Estimated by a model fitted to DFT

According to ML-predicted HSE, Mg incorporated on the In sublattice neighboring Nb incorporated on the In sublattice (MgIn–NbIn) in zinc-blende InP [F-43m] (remark: shallow levels aren't counted) has a transition level above valence band (+1/0) of 1.03 eV.